Estimates from a network trained on simulations (not first-principles results).

With ML-HSE06, we obtain for an iron-on-yttrium substitution in YVO4 [Cmcm] (remark: further charges may be stable) a trap level E_t − E_v (0/1-) of 2.92 eV.

With ML-HSE06, we obtain for a carbon-on-nitrogen substitution in ZnZrN2 [P3m1] (remark: further charges may be stable) a trap level E_t − E_v (0/1-) of 0.58 eV.

With ML-DD-RSH-CAM, we obtain for a nitrogen-on-tellurium substitution in Fr3RbIn16Te2As12Se6 [P1] (remark: further charges may be stable) a trap level E_t − E_v (0/1-) of 0.33 eV.

Calculations on a sodium self-interstitial in Ba3NaBi4RhO12 [C2/m] with ML-HSE06 (remark: further charges may be stable) yield a trap level E_t − E_v (0/1-) of 1.30 eV.

With ML-r²SCAN with HSE06 band edges, we obtain for a manganese-on-copper substitution in K2Y3CuO6 [Cm] (remark: further charges may be stable) a trap level E_t − E_v (0/1-) of 3.60 eV.

With ML-r²SCAN+rVV10 with HSE06 band edges, we obtain for a tin-site vacancy in Li2HgSnTeSe3 [Cm] (remark: further charges may be stable) a trap level E_t − E_v (0/1-) of 1.30 eV.

Calculations on a nickel-on-indium substitution in InSbO4 [P21/c] with ML-r²SCAN with HSE06 band edges (remark: further charges may be stable) yield a trap level E_t − E_v (0/1-) of 1.75 eV.

With ML-r²SCAN+rVV10 with HSE06 band edges, we obtain for In vacancy in CuInGeSe4 [I-4] (remark: further charges may be stable) a trap level E_t − E_v (0/1-) of 0.36 eV.

Calculations on a cadmium-site vacancy in Ag2CdO4 [I41/a] with ML-HSE06 (remark: further charges may be stable) yield a trap level E_t − E_v (0/1-) of 1.01 eV.

With ML-r²SCAN with HSE06 band edges, we obtain for a dysprosium-on-germanium substitution in Ge(SO3)2 [P21/c] (remark: further charges may be stable; 4f levels left out) a trap level E_t − E_v (0/1-) of 2.31 eV.

Calculations on a zinc-on-calcium substitution in Ca4LaO(BO3)3 [Cm] with ML-r²SCAN with HSE06 band edges (remark: further charges may be stable) yield a trap level E_t − E_v (0/1-) of 5.34 eV.

Calculations on a nitrogen-on-oxygen substitution in Pb9TiO11 [P4] with ML-HSE06 (remark: further charges may be stable) yield a trap level E_t − E_v (0/1-) of 0.63 eV.

Calculations on an antimony-on-selenium substitution in FeHSe2 [Pca21] with ML-HSE06 (remark: further charges may be stable) yield a trap level E_t − E_v (0/1-) of 0.95 eV.

Calculations on a lanthanum-on-gallium substitution in K2GaBS4 [I-4] with ML-r²SCAN with HSE06 band edges (remark: further charges may be stable) yield a trap level E_t − E_v (0/1-) of 3.57 eV.

Calculations on Ba on Y's site in Y2(CN2)3 [C2/m] with ML-r²SCAN with HSE06 band edges (remark: further charges may be stable) yield a trap level E_t − E_v (0/1-) of 0.83 eV.

Calculations on Zn vacancy in Zn4Te3S [P-43m] with ML-HSE06 (remark: further charges may be stable) yield a trap level E_t − E_v (0/1-) of 0.30 eV.